Rough figures, taken from calculations and perturbed at random.

Density functional theory with approximate r²SCAN+rVV10 with HSE06 band edges puts the electron Schottky barrier for a film of cubic LaCd(100) on tetragonal K2PtCl4(111) (remark: this method failed a lab check: a barrier's change between two metals on one substrate) at 0.67 eV.
Result for Zn in place of Ge at the interface of GaAs on Ge(001) (0.78×10¹⁴ per cm²), approximate DFT (r2SCAN) level, segregation energy from bulk Ge: about -0.7 eV.
[approximate dielectric-dependent hybrid+SOC] The valence band offset Ev(first layer) − Ev(second layer) for CaSnO3/LaScO3 on LaScO3(001) is -0.87 eV.
Q: What is the approximate HSE06+SOC valence band offset Ev(first layer) − Ev(second layer) for the In0.25Al0.75P–In0.375Al0.625P heterointerface, strained to GaP0.75Sb0.25 (001)? A: about -0.06 eV.
Our approximate hybrid DFT (HSE06) estimate of the transition level ε(2−/3−) measured from the VBM for Si on Hf's site next to Y on Hf's site in monoclinic HfO2 (P21/c) (remark: some electrons of Si_Hf–Y_Hf(-2) may be the host's own; some electrons of Si_Hf–Y_Hf(-3) may be the host's own) is 5.6 eV.
The predicted E_seg per defect for a Σ5(310) grain boundary in molybdenum with oxygen replacing the host atom at the small-volume site, using approximate r²SCAN (Ansatz, on a learned potential's structure, mesh ang: 32), is -2.0 eV.
Evaluating the migration barrier in all three dimensions for the gallium–vacancy pair moving on the zinc sublattice in ZnSe (-1 charge state) with approximate hybrid DFT (HSE06) gives 1.9 eV.
For reference, the approximate r²SCAN+rVV10 with HSE06 band edges valence band offset Ev(film) − Ev(substrate) for Cmce LaOS(201) on Cmcm SnSe(010) is about -0.84 eV.
Turning to a Σ17(410) grain boundary in Cu, second form, with C in hole 2, the approximate DFT (r2SCAN) E_seg per defect amounts to -1.0 eV.
Entry for bcc Cs(100) on top of hexagonal TiB2(10-12): approximate r²SCAN+rVV10 W_sep = 1.24 J/m^2.
Using approximate r²SCAN+rVV10, we find that the energy per unit area to separate the interface into unrelaxed slabs for monolayer α-In2Se3 (tetrahedral In down) in contact with Pb(110) is 0.38 J/m^2.
Approximate hybrid DFT (HSE06) predicts the migration barrier in all three dimensions for the sulfur–vacancy pair moving on the silicon sublattice in 3C-SiC (F-43m, +1 charge state, unpaired electrons: 1) to be 6.4 eV.
For C migration by the interstitial mechanism in SnO2 (P42/mnm, rutile, charge +4), the upper bound on the 3D migration barrier expected from approximate DFT (r2SCAN) is 2.26 eV.
Question: For the V_Zn-Sn_Ga complex in monoclinic InGaZnO4 (P2/m, ordered alloy) (remark: the host may rearrange around v_Zn(0)), what is the binding energy (positive means attraction) for neutral pair from neutral constituents in approximate hybrid DFT (HSE06)? Answer: about 2.39 eV.
Within approximate HSE06+SOC, the valence band offset Ev(first layer) − Ev(second layer) for the GaAs0.75P0.25–AlAs heterointerface, strained to AlAs (001) comes to about 0.8 eV.
Going by approximate hybrid DFT (HSE06), the transition level ε(−/2−) measured from the VBM for the H_i-V_Ga complex in GaN should be about 1.9 eV.
